| formula | functional | remark | electron barrier [eV] |
|---|---|---|---|
| PtSe2 monolayer contacted by TaC(100) | ML-r²SCAN+rVV10 with HSE06 band edges | this method failed a lab check | 0.58 |
| monolayer HfSe2 on Ir(111) | ML-r²SCAN+rVV10 with HSE06 band edges | this method failed a lab check | 0.43 |
| WSSe monolayer (Se side down) contacted by Ti3C2Cl2 | ML-r²SCAN+rVV10 with HSE06 band edges | this method failed a lab check | 1.35 |
| SnSe monolayer contacted by ZrSiSe | ML-r²SCAN+rVV10 with HSE06 band edges | this method failed a lab check | 1.40 |
| PdS2 monolayer contacted by VN(100) | ML-r²SCAN+rVV10 with HSE06 band edges | this method failed a lab check | 0.43 |
| monolayer HfSe2 on TiN(100) | ML-r²SCAN+rVV10 with HSE06 band edges | this method failed a lab check | 0.14 |
| Bi2Te3 monolayer contacted by Ni(100) | ML-r²SCAN+rVV10 with HSE06 band edges | this method failed a lab check | -0.61 |
| monolayer WSi2N4 on PtTe | ML-r²SCAN+rVV10 with HSE06 band edges | this method failed a lab check | 1.73 |
| WS2 monolayer contacted by Tl(0001) | ML-r²SCAN+rVV10 with HSE06 band edges | this method failed a lab check | 0.28 |
| α-In2Se3 monolayer (octahedral In down) contacted by Cd(10-10) | ML-r²SCAN+rVV10 with HSE06 band edges | this method failed a lab check | -0.53 |
| monolayer MoSSe (S side down) on VS2 | ML-r²SCAN+rVV10 with HSE06 band edges | this method failed a lab check | 1.11 |
| MoSi2N4 monolayer contacted by Ni(111) | ML-r²SCAN+rVV10 with HSE06 band edges | this method failed a lab check | 0.23 |
| monolayer antimonene on Pb(100) | ML-r²SCAN+rVV10 with HSE06 band edges | this method failed a lab check | 0.68 |
| SnS monolayer contacted by NiTe2 | ML-r²SCAN+rVV10 with HSE06 band edges | this method failed a lab check | 1.24 |
| PtS2 monolayer contacted by As(0001) | ML-r²SCAN+rVV10 with HSE06 band edges | this method failed a lab check | 0.43 |
| PbI2 monolayer contacted by Rh(110) | ML-r²SCAN+rVV10 with HSE06 band edges | this method failed a lab check | 0.86 |
| monolayer PbI2 on Au(100) | ML-r²SCAN+rVV10 with HSE06 band edges | this method failed a lab check | 0.24 |
| monolayer ZrS3 on NbN(100) | ML-r²SCAN+rVV10 with HSE06 band edges | this method failed a lab check | 0.16 |
| MoSSe monolayer (Se side down) contacted by Rh(100) | ML-r²SCAN+rVV10 with HSE06 band edges | this method failed a lab check | 1.04 |
| WSSe monolayer (S side down) contacted by Ti2CCl2 | ML-r²SCAN+rVV10 with HSE06 band edges | this method failed a lab check | 0.72 |
| phosphorene monolayer contacted by Ir(111) | ML-r²SCAN+rVV10 with HSE06 band edges | this method failed a lab check | 0.39 |
| HfSe2 monolayer contacted by Hf(0001) | ML-r²SCAN+rVV10 with HSE06 band edges | this method failed a lab check | 0.22 |
| monolayer antimonene on Bi(0001) | ML-r²SCAN+rVV10 with HSE06 band edges | this method failed a lab check | 0.56 |
| monolayer antimonene on Mo(100) | ML-r²SCAN+rVV10 with HSE06 band edges | this method failed a lab check | 1.09 |
| ZrS2 monolayer contacted by RuAl(110) | ML-r²SCAN+rVV10 with HSE06 band edges | this method failed a lab check | 0.57 |
| α-In2Se3 monolayer (octahedral In down) contacted by Ta2Se | ML-r²SCAN+rVV10 with HSE06 band edges | this method failed a lab check | -0.44 |
| Bi2Te3 monolayer contacted by Cd(10-10) | ML-r²SCAN+rVV10 with HSE06 band edges | this method failed a lab check | -0.74 |
| ZrSe3 monolayer contacted by Ir(111) | ML-r²SCAN+rVV10 with HSE06 band edges | this method failed a lab check | 0.27 |
| GaSe monolayer contacted by TiS2 | ML-r²SCAN+rVV10 with HSE06 band edges | this method failed a lab check | 2.39 |
| WSSe monolayer (Se side down) contacted by Co(0001) | ML-r²SCAN+rVV10 with HSE06 band edges | this method failed a lab check | 0.87 |
| ZrSe2 monolayer contacted by Nb2CS2 | ML-r²SCAN+rVV10 with HSE06 band edges | this method failed a lab check | 0.74 |
| monolayer PtTe2 on RuAl(110) | ML-r²SCAN+rVV10 with HSE06 band edges | this method failed a lab check | 0.96 |